Neural-network predictions for materials that may not exist (not simulated directly).

With ML-r2SCAN shifted to the HSE06 gap, we obtain for Mg2Ti10Cd3Cu15O40 in P-3m1 a V-number of 16.4.
Calculations on orthorhombic plutonium manganese oxide (PuMn2O5) in Pbam with ML-r2SCAN+U shifted to the HSE06 gap yield a V-number of 8.9.
Calculations on monoclinic lithium magnesium gallium oxide (LiMgGaO3) in C2/m with ML-r2SCAN shifted to the HSE06 gap yield a V-number of 54.4.
Calculations on orthorhombic S4H4KF4N2NbO in Cmce with ML-r2SCAN+rVV10 shifted to the HSE06 gap yield a V-number of 11.7.
Calculations on Cs2RbKV2O7 in C2/m with ML-r2SCAN shifted to the HSE06 gap yield a V-number of 31.7.
Calculations on monoclinic C14H14N4O7 in Pm with ML-r2SCAN+rVV10 shifted to the HSE06 gap yield a V-number of 11.4.
Calculations on cubic Mg3B7O13Br with ML-r2SCAN shifted to the HSE06 gap yield a V-number of 77.
Calculations on orthorhombic zinc cadmium oxide (Zn3Cd4O7) in Cmc21 with ML-r2SCAN with independent particles and HSE06's gap yield a V-number of 10.9.
With ML-r2SCAN+rVV10 shifted to the HSE06 gap, we obtain for monoclinic Cs2(OH)Br in P21/m a V-number of 42.6.
With ML-r2SCAN+rVV10 shifted to the HSE06 gap, we obtain for triclinic C32H28Cl2CuN4O2 in P-1 a V-number of 20.8.
With ML-r2SCAN shifted to the HSE06 gap, we obtain for monoclinic lithium lanthanum uranium oxide (LiLaUO5) in C2/c a V-number of 29.3.
With ML-r2SCAN+rVV10 shifted to the HSE06 gap, we obtain for triclinic C18H18Bi4NiO6 in P-1 a V-number of 14.2.